# Properties predicted by machine learning for materials that may not exist

- Zn$_2$GeS$_4$ (101) surface (space group I-42m): ML-r²SCAN VBM depth below vacuum 6.6 eV
- CsAcTe$_2$ (105) surface (space group I4/mmm): ML-r2SCAN+rVV10 VBM depth below vacuum 4.3 eV
- RbAl$_4$CN$_3$ (0001) surface (space group P-6m2): ML-r2SCAN+rVV10 VBM depth below vacuum 1.2 eV
- AgNi$_2$TiO$_3$(AsO$_4$) (space group R-3), (0001) facet: ML-r2SCAN+U+rVV10 VBM depth below vacuum 5.7 eV